film of bismuth(0001) on bixbyite-structured scandium oxide (110) by ML-r2SCAN+rVV10 with HSE06 band edges => electron injection barrier 2.93 eV
C30H34 [P-1], (010) surface by ML-r2SCAN meta-GGA => r²SCAN ΔE_ads(H) 0.70 eV
LaSn3 on CdS(0001) by ML-r2SCAN meta-GGA => interface energy per unit area -0.84 J/m^2
Cu2Pd3Ge [P-1] by ML-r2SCAN meta-GGA => E_form -0.26 eV atom⁻¹
Al3Ge4Sb4Rh [P3m1], (Al_Ge + Ge_Al) defect complex, charge: 0 by ML-r2SCAN meta-GGA => formation energy of a close antisite pair 0.07 eV
amorphous Al26.8La10.8Zr5.6O34.6N22.1 by ML-r2SCAN+rVV10 (remark: a learned potential made the glass) => formation energy -2.61 eV atom⁻¹
Ni5O2(PO4)2 [P-1] by ML-r2SCAN meta-GGA => effective mass of electrons 12.2 m0
TlSSiN [Pbcm] by ML-r2SCAN meta-GGA => static dielectric constant ε_0 23.1